Values estimated by a neural network for known or invented materials (not first-principles results).

At the ML-r2SCAN+rVV10 level, a (102)-oriented Ag2TeO3 surface (P21/c, no. 14) shows an ionization energy of 5.32 eV.
According to ML-r2SCAN, a (010)-oriented Ti3GeO8 surface (P-1, no. 2) has an ionization energy of 7.96 eV.
At the ML-r2SCAN+rVV10 level, the (111) surface of NdLu3O6 (Pbcn) (remark: 4f levels left out) shows an ionization energy of 5.51 eV.
According to ML-r2SCAN, the (001) surface plane of sodium titanium nitride NaTi2N3 (I4/mmm, no. 139) has an ionization energy of 3.24 eV.
At the ML-r2SCAN+U+rVV10 level, the (100) surface of AgNbWO6 (Imm2) shows an ionization energy of 6.92 eV.
At the ML-r2SCAN+rVV10 level, the (110) surface of SiSe4S4F20 (I-4) shows an ionization energy of 8.33 eV.
At the ML-r2SCAN+rVV10 level, the (011) surface of LaAsTe3 (Pna21) shows an ionization energy of 5.01 eV.
According to ML-r2SCAN, the (2-1-12) surface plane of nickel aluminum oxide Ni6Al2O9 (P-31m, no. 162) has an ionization energy of 4.98 eV.
According to ML-r2SCAN+rVV10, the (001) surface plane of sodium aluminum selenide NaAlSe2 (P-4m2, no. 115) has an ionization energy of 3.38 eV.
According to ML-r2SCAN+rVV10, the (101) surface of CsBO2 (Pnma) has an ionization energy of 4.22 eV.
At the ML-r2SCAN level, the (100) surface plane of cesium thallium tantalum oxide Cs2TlTaO4 (Imm2, no. 44) shows an ionization energy of 4.67 eV.
According to ML-r2SCAN+rVV10, a (010)-oriented In2Se2S surface (Cc, no. 9) has an ionization energy of 6.05 eV.
At the ML-r2SCAN+rVV10 level, a (31-2)-oriented BiICl2 surface (C2/m, no. 12) shows an ionization energy of 7.05 eV.
At the ML-r2SCAN+rVV10 level, a (211)-oriented Ge7N8 surface (Cm, no. 8) shows an ionization energy of 5.38 eV.
At the ML-r2SCAN level, the (101) surface plane of silver gallium tin phosphide AgGaSn2P4 (I-42m, no. 121) shows an ionization energy of 5.28 eV.
At the ML-r2SCAN level, the (-111) surface plane of YScO2(O2) (P-1, no. 2) shows an ionization energy of 5.71 eV.
According to ML-r2SCAN, the (111) surface plane of strontium lanthanum protactinium oxide Sr2LaPaO6 (C2/m, no. 12) has an ionization energy of 5.20 eV.
According to ML-r2SCAN, a (10-10)-oriented NaSrTaReO6 surface (P63mc, no. 186) has an ionization energy of 3.57 eV.
At the ML-r2SCAN+rVV10 level, a (11-3)-oriented HfSiSe4 surface (P21/c, no. 14) shows an ionization energy of 5.94 eV.
At the ML-r2SCAN+rVV10 level, the (10-12) surface plane of rubidium calcium yttrium chloride RbCaYCl6 (P-31c, no. 163) shows an ionization energy of 7.58 eV.
At the ML-r2SCAN level, the (01-1) surface plane of magnesium cadmium beryllium sulfide Mg8Cd3BeS12 (P1, no. 1) shows an ionization energy of 6.58 eV.
At the ML-r2SCAN+rVV10 level, the (010) surface of Ba2NbN3 (C2/c) shows an ionization energy of 2.28 eV.
According to ML-r2SCAN, the (100) surface of SrGe2O5 (P43) has an ionization energy of 6.83 eV.